Output of a DFT surrogate.

We ran ML-DFT-r2SCAN on the dilute limit of Te doping in Pt and found that its ΔH_sol (elemental solute reference) is 0.65 eV.

We ran ML-r²SCAN+rVV10 on C4H10CdBr4F6N2 (C2/c) and found that its electron effective mass m* is 1.15 m0.